Predictions of a model fitted to DFT (not calculations).

With ML-r2SCAN with HSE06's shift, we obtain for amorphous Hf0.38La0.34Si0.15Pb0.13O1.7 (remark: a learned potential made the glass; this method failed a lab check) an estimated optical gap E_opt from Tauc extrapolation of 4.2 eV.
With ML-r2SCAN with HSE06's shift, we obtain for amorphous Ta0.82Al0.18O2.32 (remark: a learned potential made the glass; this method failed a lab check) an estimated optical gap E_opt from Tauc extrapolation of 4.7 eV.
Calculations on amorphous As7Ge21Se52Te20 with ML-r2SCAN with HSE06's shift (remark: a learned potential made the glass; this method failed a lab check) yield an estimated optical gap E_opt from Tauc extrapolation of 1.3 eV.
With ML-r2SCAN with HSE06's shift, we obtain for amorphous Li25Si14Ta21Te40 (remark: a learned potential made the glass; this method failed a lab check) an estimated optical gap E_opt from Tauc extrapolation of 1.6 eV.
With ML-r2SCAN with HSE06's shift, we obtain for amorphous Al0.64Y0.21Si0.15O1.575 (remark: a learned potential made the glass; this method failed a lab check) an estimated optical gap E_opt from Tauc extrapolation of 6.0 eV.
With ML-r2SCAN with HSE06's shift, we obtain for amorphous Fe67Mg33 oxide (remark: a learned potential made the glass; this method failed a lab check) an estimated optical gap E_opt from Tauc extrapolation of 3.9 eV.
With ML-r2SCAN with HSE06's shift, we obtain for amorphous As6Ge3S83Sb8 (remark: a learned potential made the glass; this method failed a lab check) an estimated optical gap E_opt from Tauc extrapolation of 2.1 eV.
Calculations on amorphous La56Ga44 oxide with ML-r2SCAN with HSE06's shift (remark: a learned potential made the glass; this method failed a lab check) yield an estimated optical gap E_opt from Tauc extrapolation of 4.7 eV.
With ML-r2SCAN with HSE06's shift, we obtain for amorphous Nb13S8Se28Y51 (remark: a learned potential made the glass; this method failed a lab check) an estimated optical gap E_opt from Tauc extrapolation of 2.5 eV.
Calculations on amorphous P0.75Mg0.19Si0.06OxNy (N/(N+O) = 0.06) with ML-r2SCAN with HSE06's shift (remark: a learned potential made the glass; this method failed a lab check) yield an estimated optical gap E_opt from Tauc extrapolation of 7.0 eV.
With ML-r2SCAN with HSE06's shift, we obtain for amorphous Hf0.57Sr0.24Ba0.19O1.57 (remark: a learned potential made the glass; this method failed a lab check) an estimated optical gap E_opt from Tauc extrapolation of 5.3 eV.
Calculations on amorphous Bi0.79Ta0.11Hf0.1O1.66 with ML-r2SCAN with HSE06's shift (remark: a learned potential made the glass; this method failed a lab check) yield an estimated optical gap E_opt from Tauc extrapolation of 3.3 eV.
Calculations on amorphous Al14Se51Si35 with ML-r2SCAN with HSE06's shift (remark: a learned potential made the glass; this method failed a lab check) yield an estimated optical gap E_opt from Tauc extrapolation of 2.3 eV.
Calculations on amorphous As17Nb24Se42Si17 with ML-r2SCAN with HSE06's shift (remark: a learned potential made the glass; this method failed a lab check) yield an estimated optical gap E_opt from Tauc extrapolation of 1.7 eV.
With ML-r2SCAN with HSE06's shift, we obtain for amorphous Cr53Hf47 oxide (remark: a learned potential made the glass; this method failed a lab check) an estimated optical gap E_opt from Tauc extrapolation of 3.8 eV.
With ML-r2SCAN with HSE06's shift, we obtain for amorphous Ga38In35Hf18Zn9 oxide (remark: a learned potential made the glass; this method failed a lab check) an estimated optical gap E_opt from Tauc extrapolation of 3.1 eV.
Calculations on amorphous Si0.7B0.21Al0.09O1.85 with ML-r2SCAN with HSE06's shift (remark: a learned potential made the glass; this method failed a lab check) yield an estimated optical gap E_opt from Tauc extrapolation of 7.7 eV.
Calculations on amorphous Hf0.89B0.11OxNy (N/(N+O) = 0.2) with ML-r2SCAN with HSE06's shift (remark: a learned potential made the glass; this method failed a lab check) yield an estimated optical gap E_opt from Tauc extrapolation of 4.0 eV.
With ML-r2SCAN with HSE06's shift, we obtain for amorphous La51S33Y16 (remark: a learned potential made the glass; this method failed a lab check) an estimated optical gap E_opt from Tauc extrapolation of 2.6 eV.
With ML-r2SCAN with HSE06's shift, we obtain for amorphous Zn0.7Sr0.2Zr0.1O1.1 (remark: a learned potential made the glass; this method failed a lab check) an estimated optical gap E_opt from Tauc extrapolation of 3.0 eV.
Calculations on amorphous Si83Ta17 oxide with ML-r2SCAN with HSE06's shift (remark: a learned potential made the glass; this method failed a lab check) yield an estimated optical gap E_opt from Tauc extrapolation of 5.6 eV.
Calculations on amorphous Si74P13B13 oxide with ML-r2SCAN with HSE06's shift (remark: a learned potential made the glass; this method failed a lab check) yield an estimated optical gap E_opt from Tauc extrapolation of 8.0 eV.
Calculations on amorphous Si40Y35Al25 oxide with ML-r2SCAN with HSE06's shift (remark: a learned potential made the glass; this method failed a lab check) yield an estimated optical gap E_opt from Tauc extrapolation of 6.3 eV.
Calculations on amorphous Ba18Ge33Se20Te29 with ML-r2SCAN with HSE06's shift (remark: a learned potential made the glass; this method failed a lab check) yield an estimated optical gap E_opt from Tauc extrapolation of 1.1 eV.
With ML-r2SCAN with HSE06's shift, we obtain for amorphous Pb0.43Ba0.4Zr0.17O1.17 (remark: a learned potential made the glass; this method failed a lab check) an estimated optical gap E_opt from Tauc extrapolation of 2.8 eV.
With ML-r2SCAN with HSE06's shift, we obtain for amorphous Ge29S22Se49 (remark: a learned potential made the glass; this method failed a lab check) an estimated optical gap E_opt from Tauc extrapolation of 1.8 eV.
With ML-r2SCAN with HSE06's shift, we obtain for amorphous Ti76Y24 oxide (remark: a learned potential made the glass; this method failed a lab check) an estimated optical gap E_opt from Tauc extrapolation of 4.2 eV.
With ML-r2SCAN with HSE06's shift, we obtain for amorphous Sb8Se92 (remark: a learned potential made the glass; this method failed a lab check) an estimated optical gap E_opt from Tauc extrapolation of 1.3 eV.
Calculations on amorphous Y0.61Ge0.39O1.695 with ML-r2SCAN with HSE06's shift (remark: a learned potential made the glass; this method failed a lab check) yield an estimated optical gap E_opt from Tauc extrapolation of 5.0 eV.
Calculations on amorphous Si0.47B0.2Ge0.16Al0.17O1.815 with ML-r2SCAN with HSE06's shift (remark: a learned potential made the glass; this method failed a lab check) yield an estimated optical gap E_opt from Tauc extrapolation of 5.9 eV.
With ML-r2SCAN with HSE06's shift, we obtain for amorphous Nb0.51Pb0.49O1.765 (remark: a learned potential made the glass; this method failed a lab check) an estimated optical gap E_opt from Tauc extrapolation of 3.8 eV.
Calculations on amorphous Sb87Ti13 with ML-r2SCAN with HSE06's shift (remark: a learned potential made the glass; this method failed a lab check) yield an estimated optical gap E_opt from Tauc extrapolation of 0.7 eV.